Properties predicted by machine learning for real and hypothetical materials.

ML-r2SCAN and r2SCAN+rVV10 predicts that As2Ba2Zn (Ibam) has an electronic contribution to the dielectric constant of 9.0.
ML-r²SCAN predicts that As3CaHg2In3Li3P3 (Pmm2) has a r2SCAN high-frequency relative permittivity of 12.0.
ML-HSE06, on the structure from r2SCAN predicts that BaCs2O4Si (C2/m) has an ion-clamped dielectric constant from the HSE06 hybrid functional of 2.91.
ML-r²SCAN predicts that O8N2Te (I41md) has an electronic contribution to the dielectric constant of 3.10.
ML-r²SCAN predicts that Ca5N6Si2 (R-3m) has a r2SCAN high-frequency relative permittivity of 4.88.
ML-HSE predicts that Ca5Ge2N6 (C2/c) has an electronic contribution to the dielectric constant of 4.82.
ML-r²SCAN gives Ac5AgBiSbSe11 (I-4) a r2SCAN high-frequency relative permittivity of 9.4.
ML-HSE predicts that CdTe3Zn2 (Cmc2_1) has an electronic contribution to the dielectric constant of 7.19.
ML-r²SCAN gives BaCu2S3Sr (C2/c) a r2SCAN high-frequency relative permittivity of 6.26.
ML-r²SCAN gives AlAuS2 (R-3m) an electronic contribution to the dielectric constant of 7.16.
ML-r²SCAN gives Be2HgS5Si (P-1) a r2SCAN high-frequency relative permittivity of 5.53.
ML-r²SCAN gives Cd2Cs2STe2 (C2/m) a r2SCAN high-frequency relative permittivity of 5.02.
ML-r²SCAN gives BaCaH3RbS (P4/nmm) an electronic contribution to the dielectric constant of 3.48.
ML-HSE predicts that La3NO12V2 (Immm) has an electronic contribution to the dielectric constant of 3.55.
ML-r²SCAN predicts that CsO7Rb2Ru (P-1) has an electronic contribution to the dielectric constant of 3.22.
ML-r2SCAN and r2SCAN+rVV10 predicts that AlFe3SbTa2 (Pnma) has an electronic contribution to the dielectric constant of 24.4.
ML-HSE gives BaCdOS (Cmcm) an electronic contribution to the dielectric constant of 4.81.
ML-HSE predicts that GaLuO3 (R3c) has an electronic contribution to the dielectric constant of 3.89.
ML-r²SCAN predicts that Ra3Y2Er4S12 (Pc) has an electronic contribution to the dielectric constant of 5.64.
ML-HSE predicts that O5Se6Sn9Sr (R-3) has an electronic contribution to the dielectric constant of 8.1.
ML-HSE gives Zn3BeS4 (P-43m) an electronic contribution to the dielectric constant of 5.10.
ML-r²SCAN gives MgS4Zn3 (Pm) an electronic contribution to the dielectric constant of 4.96.
ML-r²SCAN gives AlS6Y3 (Cmc2_1) a r2SCAN high-frequency relative permittivity of 5.66.
ML-r²SCAN gives AgAsBa4IrO12Sb (Cm) an electronic contribution to the dielectric constant of 5.51.
ML-r²SCAN gives Mo2N2O11 (C2/m) an electronic contribution to the dielectric constant of 3.46.
ML-r2SCAN and r2SCAN+rVV10 gives Y2Bi4S9 (P-3c1) an electronic contribution to the dielectric constant of 9.2.
ML-HSE gives KLaGe(CN2)4 (P21212) an electronic contribution to the dielectric constant of 3.04.
ML-HSE predicts that BiInS2Te (P2_1/m) has an electronic contribution to the dielectric constant of 10.3.
ML-HSE gives CsF13Sb4 (I-4) an electronic contribution to the dielectric constant of 2.52.
ML-r²SCAN predicts that As4BeSn2Zn (I-4) has a r2SCAN high-frequency relative permittivity of 12.4.
ML-r²SCAN predicts that Cd2STe (R3m) has a r2SCAN high-frequency relative permittivity of 6.87.
ML-r²SCAN predicts that Ba3As2P (P-62m) has a r2SCAN high-frequency relative permittivity of 7.24.